Surrogate-model predictions

crystal & functional & remark & work of separation [J/m2] \\
\hline
film of Sr₃SiO (100) (Pnma) on CuAlS₂ (110) (I4̄2d) & ML-r²SCAN+rVV10 & - & 1.13 \\
film of Co (110) (Fm3̄m) on CaH₂ (100) (Pnma) & ML-r²SCAN+rVV10 & this method failed a lab check: work of separation & 2.29 \\
film of LaPt₂ (111) (Fd3̄m) on LiTl (110) (Pm3̄m) & ML-r²SCAN+rVV10 & - & 1.89 \\
film of NiSi (011) (Pnma) on SrCaSn (100) (Pnma) & ML-r²SCAN+rVV10 & this method failed a lab check: work of separation & 1.76 \\
Pb(111) on HfC(001) (rock salt structure) & ML-r²SCAN+rVV10 & this method has passed no lab check, and failed one on pairs that react & 1.42 \\
film of HfS₃ (001) (P2₁/m) on NbRuSb (110) (F4̄3m) & ML-r²SCAN+rVV10 & - & 1.4 \\
film of CoGe₂ (201) (Cmce) on Cr₅B₃ (001) (I4/mcm) & ML-r²SCAN+rVV10 & - & 4.49 \\
film of YSi₂ (112̄0) (P6/mmm) on Ta (110) (Im3̄m) & ML-r²SCAN+rVV10 & - & 3.45 \\
C2/m Nb6C5(110) on Pm-3m TmAu(100) & ML-r²SCAN+rVV10 & - & 3.35 \\
film of HfRu (100) (Pm3̄m) on AlInN₂ (010) (Pmc2₁) [wurtzite (10-10)] & ML-r²SCAN+rVV10 & this method failed a lab check: work of separation & 3.38 \\
I4/mmm NbPd3(101) on Cmcm ScGe(111) & ML-r²SCAN+rVV10 & - & 2.99 \\
Pm-3m Ti3AlC(111) on P-3m1 Pd3P2S8(0001) & ML-r²SCAN+rVV10 & this method failed a lab check: work of separation & 1.66 \\
Ni (111)/NbC (001) interface & ML-r²SCAN+rVV10 & this method has passed no lab check, and failed one on pairs that react & 3.14 \\
P63/mmc Hf3Al3C5(0001) on P-3m1 PtTe2(0001) & ML-r²SCAN+rVV10 & - & 1.53 \\
film of CsPbBr₃ (010) (Pnma) on Bi₂O₂Te (103) (I4/mmm) & ML-r²SCAN+rVV10 & - & 0.49 \\
P-3m1 CaI2(0001) on I41/a SrAu2O4(110) & ML-r²SCAN+rVV10 & - & 0.53 \\
film of SrTa₂O₆ (100) (Pnma) on CaPtF₆ (011̄2) (R3̄) & ML-r²SCAN+rVV10 & - & 1.04 \\
film of CaAg (111) (Cmcm) on HfO₂ (101) (P4₂/nmc) & ML-r²SCAN+rVV10 & this method failed a lab check: work of separation & 1.13 \\
Pnma Ni2Si(100) on Pm-3m HoRh(110) & ML-r²SCAN+rVV10 & - & 3.47 \\
film of Ag₂SeO₄ (001) (Fddd) on B₆As (011̄2) (R3̄m) & ML-r²SCAN+rVV10 & - & 3.3 \\
film of PtCoO₂ (0001) (R3̄m) on CuAlTe₂ (110) (I4̄2d) & ML-r²SCAN+rVV10 & this method failed a lab check: work of separation & 3.24 \\
Fm-3m LaSb(100) on F-43m ErAuSn(110) & ML-r²SCAN+rVV10 & this method failed a lab check: work of separation & 1.55 \\
C2/m Nb2Se(001) on P63/mmc Os(0001) & ML-r²SCAN+rVV10 & - & 2.45 \\
Ca (001)/ScN (001) interface & ML-r²SCAN+rVV10 & this method failed its lab check & 0.98 \\
film of CdS (101̄0) (P6₃mc) on SnS (100) (Pnma) & ML-r²SCAN+rVV10 & - & 0.42 \\
film of TiRe (100) (Pm3̄m) on Nb₄O₅ (100) (P4₂/nmc) & ML-r²SCAN+rVV10 & - & 4.46 \\
film of MgPd (111) (Pm3̄m) on PtGe (001) (Pnma) & ML-r²SCAN+rVV10 & - & 2.6 \\
film of NbP (101) (I4₁md) on Hf₅Al₃N (101̄1) (P6₃/mcm) & ML-r²SCAN+rVV10 & - & 3.56 \\
P63/mmc Dy(10-11) on I4/mmm TiH2(101) & ML-r²SCAN+rVV10 & - & 2.16 \\
film of Ni₃Si (111) (Pm3̄m) on CuGaS₂ (101) (I4̄2d) & ML-r²SCAN+rVV10 & this method failed a lab check: work of separation & 1.55 \\
C2/m ZnV2O6(10-1) on P21/m V2O5(001) & ML-r²SCAN+rVV10 & - & 0.26 \\
film of BeS (110) (F4̄3m) on InGaAs₂ (100) (P4̄m2) [zincblende (110)] & ML-r²SCAN+rVV10 & - & 0.25 \\